Bi2Te3 in P21/m
functional: ML-r2SCAN+rVV10
elastic constant C13: 16 GPa

Cu4PdPt in C2/m
functional: ML-r2SCAN meta-GGA
elastic constant C13: 137 GPa

Y2CoAl4Ge2 in I4/mmm
functional: ML-r2SCAN meta-GGA
elastic constant C13: 45 GPa

LaMn6V2As5 in C2/c
functional: ML-r2SCAN meta-GGA
elastic constant C13: 40 GPa

Bi2RhRu6 in P-62m
functional: ML-r2SCAN meta-GGA
elastic constant C13: 111 GPa

Zn6Mg6Cu in R3
functional: ML-r2SCAN meta-GGA
elastic constant C13: 36 GPa

AlGa4Pd3Y2 in P-4m2
functional: ML-r2SCAN meta-GGA
elastic constant C13: 100 GPa

GaAu2MnO4 in Cm
functional: ML-r2SCAN+U
elastic constant C13: 103 GPa

CoFeAs2 in Pmn2_1
functional: ML-r2SCAN meta-GGA
elastic constant C13: 71 GPa

Pt5Si3 in P4/mmm
functional: ML-r2SCAN meta-GGA
elastic constant C13: 160 GPa

Cu2Sn5La in Immm
functional: ML-r2SCAN meta-GGA
elastic constant C13: 51 GPa

Al3RhLa3Si2 in P-62m
functional: ML-r2SCAN meta-GGA
elastic constant C13: 60 GPa

Rh3La in R-3m
functional: ML-r2SCAN meta-GGA
elastic constant C13: 113 GPa

As5Te in C2/m
functional: ML-r2SCAN meta-GGA
elastic constant C13: 20 GPa

HfNbPt in P4/nmm
functional: ML-r2SCAN meta-GGA
elastic constant C13: 141 GPa

IrW3N in Cmcm
functional: ML-r2SCAN meta-GGA
elastic constant C13: 228 GPa

Mg12Al4Cu3Ir12 in P2/m
functional: ML-r2SCAN meta-GGA
elastic constant C13: 89 GPa

HfYLa2N4 in P2/m
functional: ML-r2SCAN meta-GGA
elastic constant C13: 101 GPa

SmPd2As2 in I4/mmm
functional: ML-r2SCAN meta-GGA
elastic constant C13: 102 GPa

Ga2SiTcMo4 in P-31m
functional: ML-r2SCAN meta-GGA
elastic constant C13: 152 GPa

ZnHPO3 in Cc
functional: ML-r2SCAN+rVV10 and r2SCAN
elastic constant C13: 30 GPa

Ac2MgMnAlFe6O18 in P-1
functional: ML-r2SCAN+U+rVV10
elastic constant C13: 90 GPa

MnLa4TeSe6 in P-3m1
functional: ML-r2SCAN and HSE06
elastic constant C13: 40 GPa

SnMn3Zr3S11 in R-3
functional: ML-r2SCAN+rVV10
elastic constant C13: 42 GPa

Pd3Ni7TiBr6F18 in P-1
functional: ML-r2SCAN meta-GGA
elastic constant C13: 30 GPa

Ti2YScN4 in P2/m
functional: ML-r2SCAN meta-GGA
elastic constant C13: 124 GPa

LiAg6Cl12 in R-3
functional: ML-r2SCAN meta-GGA
elastic constant C13: 21 GPa

Ag3Pd4Mn in I4/mmm
functional: ML-r2SCAN meta-GGA
elastic constant C13: 129 GPa

ordered Zr0.5Ti0.5Si in Pbam
functional: ML-r2SCAN meta-GGA
elastic constant C13: 83 GPa

Al4NiO7 in Pnma
functional: ML-r2SCAN meta-GGA
elastic constant C13: 117 GPa

Bi2Mn2PtSe2 in C2/m
functional: ML-r2SCAN+rVV10
elastic constant C13: 35 GPa

Sc4LaN5 in I4/mmm
functional: ML-r2SCAN meta-GGA
elastic constant C13: 89 GPa